These calculated values have been blurred a little, so none is exact

m-hafnia, pair made of Mg incorporated on the Hf sublattice and Zr incorporated on the Hf sublattice (MgHf–ZrHf) / approximate HSE (remark: the host may rearrange around Mg_Hf–Zr_Hf(+1); a lower state of Mg_Hf–Zr_Hf(+1) may be missing) / transition level ε(1+/0) measured from the VBM 1.11 eV
SnO in P4/nmm, Zn migration by the interstitial mechanism, tetragonal, charge 0 / approximate r²SCAN / migration barrier in the (0 0 1) plane 0.44 eV
diamond cubic silicon in Fd-3m, pair made of a substitutional As dopant and a substitutional Ge dopant (AsSi–GeSi) / approximate HSE / E$_{bind}$ (isolated defects minus complex) for p-type limit, E$_F$ = E$_v$ -0.14 eV
4H-silicon carbide, pair made of a native C interstitial and a H interstitial defect (C$_{i}$–H$_{i}$) / approximate HSE / E$_{bind}$ (isolated defects minus complex) for neutral defects 2.87 eV
alpha-quartz SiO2 in P3221, Hf on Si's site next to interstitial K / approximate HSE / E$_{bind}$ (isolated defects minus complex) for p-type limit, E$_F$ = E$_v$ 0.26 eV
HfZrO4 in Pc, Mg on Hf's site next to Y on Zr's site, an ordered alloy / approximate HSE / transition level ε(1−/3−) measured from the VBM 1.32 eV
molybdenite (molybdenum disulphide) in P6$_3$/mmc, pair made of N incorporated on the S sublattice and a vacant Mo site (NS–VMo) / approximate HSE (remark: N_S–v_Mo(-1) can rearrange into a lower defect; the host may rearrange around N_S–v_Mo(-2); N_S–v_Mo can rearrange into a lower defect) / transition level ε(1−/2−) measured down from the CBM 0.77 eV
β-silicon nitride, pair made of Hf incorporated on the Si sublattice and P incorporated on the Si sublattice (HfSi–PSi) / approximate HSE (remark: some electrons of Hf_Si(-2) may be the host's own) / E$_{bind}$ (isolated defects minus complex) for Hf$_{Si}^{2-}$ + P$_{Si}^{1-}$ -> (Hf$_{Si}$-P$_{Si}$)$^{3-}$ 1.42 eV
wurtzite zinc oxide in P6$_3$mc, pair made of S incorporated on the O sublattice and S incorporated on the O sublattice (SO–SO) / approximate HSE / E$_{bind}$ (isolated defects minus complex) for E$_F$ = E$_v$ + E$_g$/2 -0.02 eV
monoclinic zirconium dioxide in P2$_1$/c, pair made of N incorporated on the O sublattice and a F interstitial defect (N$_{O}$–F$_{i}$) / approximate HSE (remark: N_O–F_i can rearrange into a lower defect; F_i can rearrange into a lower defect) / E$_{bind}$ (isolated defects minus complex) for E$_F$ = E$_v$ + E$_g$/2 0.05 eV
carbon in Fd-3m, pair made of a substitutional O dopant and a native C interstitial (O$_{C}$–C$_{i}$) / approximate HSE / E$_{bind}$ (isolated defects minus complex) for O$_{C}^{0}$ + C$_{i}^{0}$ -> (O$_{C}$-C$_{i}$)$^{0}$ 9.36 eV
alpha-aluminum oxide in R-3c, Hf incorporated on the Al sublattice (HfAl) / approximate HSE (remark: some electrons of Hf_Al(-2) may be the host's own) / transition level ε(1−/2−) measured from the VBM 8.49 eV
2H-tungsten disulfide, pair made of C incorporated on the S sublattice and Nb incorporated on the W sublattice (CS–NbW) / approximate HSE / transition level ε(1−/2−) measured down from the CBM 0.29 eV
zinc-blende boron arsenide, diffusion of interstitial N, q = +1 / approximate HSE / 3D migration barrier 1.88 eV
bixbyite indium(III) oxide in Ia-3, pair made of F incorporated on the O sublattice and N incorporated on the O sublattice (FO–NO) / approximate HSE / E$_{bind}$ (isolated defects minus complex) for F$_{O}^{1+}$ + N$_{O}^{2+}$ -> (F$_{O}$-N$_{O}$)$^{3+}$ -0.69 eV
cubic gallium phosphide, pair made of Mg incorporated on the Ga sublattice and a vacant Ga site (MgGa–VGa) / approximate HSE (remark: Mg_Ga–v_Ga can rearrange into a lower defect; v_Ga can rearrange into a lower defect) / E$_{bind}$ (isolated defects minus complex) for Mg$_{Ga}^{1-}$ + Va$_{Ga}^{1-}$ -> (Mg$_{Ga}$-Va$_{Ga}$)$^{2-}$ 0.24 eV
TiC in Fm-3m, N migration by the interstitial mechanism, rock-salt / approximate r²SCAN / 3D migration barrier 2.24 eV
GaN in P63mc, Mo migration by the interstitial mechanism, wurtzite, charge +2, unpaired electrons: 2 / approximate r²SCAN / migration barrier in the (0 0 1) plane 1.58 eV
zinc-blende cadmium telluride, diffusion of interstitial Cr, q = +1, unpaired electrons: 5 / approximate r²SCAN (remark: The lowest form's or the saddle's largest moves, in the smaller cell and then in HSE06, add up to over 0.8 Å, so HSE06's value is less sure) / 3D migration barrier 0.76 eV
zircon-type ZrSiO$_4$, diffusion of interstitial Ar, q = 0 / approximate r²SCAN (remark: In r2SCAN a form with the displaced host atom further from the guest, or the host further rearranged, lies up to 0.2 eV below the lowest compact form) / barrier to migration in the [0 0 1] direction 0.47 eV
rhombohedral LaAlO3 in R-3c, N on O's site next to a vacancy of La / approximate HSE / E$_{bind}$ (isolated defects minus complex) for E$_F$ = E$_v$ + E$_g$/2 -0.44 eV
diamond-cubic germanium in Fd-3m, pair made of a substitutional Ga dopant and a substitutional Ga dopant (GaGe–GaGe) / approximate HSE (remark: Ga_Ge–Ga_Ge(0) may not be converged; Ga_Ge–Ga_Ge(-1) may not be converged) / transition level ε(0/1−) measured from the VBM -0.01 eV
BN in F-43m, As migration by the interstitial mechanism, zinc-blende, charge -1 / approximate r²SCAN / 3D migration barrier 6.52 eV
hexagonal lanthana, diffusion of interstitial Hf, q = +4 / approximate r²SCAN / migration barrier in the (0 0 1) plane 1.44 eV